Output of a DFT surrogate for materials that may not exist (not simulated directly)

Calculations on the (20-21) surface of La₃AgGeTe₇ [P6₃, hexagonal] with ML-r2SCAN+rVV10 yield an ionization potential of 4.96 eV.

Calculations on the (001) surface of In₂Fe₂Ag₂Te₄Se₃ [P1, triclinic] with ML-r2SCAN+rVV10 yield an ionization potential of 5.47 eV.

Calculations on the (11-20) surface of SnGeTe₂ [R3m, rhombohedral] with ML-r2SCAN yield an ionization potential of 4.57 eV.

Calculations on the (221) surface of BaTe [Fm-3m, cubic] with ML-r2SCAN+rVV10 yield an ionization potential of 4.41 eV.

Calculations on the (001) surface of In₂SnS₃ [P2₁/m, monoclinic] with ML-r2SCAN+rVV10 yield an ionization potential of 5.33 eV.

Calculations on the (32-51) surface of Tb₃Gd₃Pa₂Ta₄O₂₄ [R3m, rhombohedral] with ML-r2SCAN (remark: 4f levels left out) yield an ionization potential of 6.41 eV.

With ML-r2SCAN, we obtain for the (11-3) surface of AgPt₂S₄ [P2/m, monoclinic] an ionization potential of 5.61 eV.

With ML-r2SCAN, we obtain for the (011) surface of SnGeS₂ [Pc, monoclinic] an ionization potential of 5.05 eV.

Calculations on the (10-17) surface of NaScO₂ [R-3m, rhombohedral] with ML-r2SCAN yield an ionization potential of 4.61 eV.

With ML-r2SCAN+rVV10, we obtain for the (11-2) surface of LaAlGe₃Se₉ [C2/m, monoclinic] an ionization potential of 5.84 eV.

With ML-r2SCAN, we obtain for the (102) surface of Tl₂MnSnTe₄ [I-42m, tetragonal] an ionization potential of 4.94 eV.

Calculations on the (11-20) surface of Ba₃TeO₆ [R-3, rhombohedral] with ML-r2SCAN yield an ionization potential of 4.07 eV.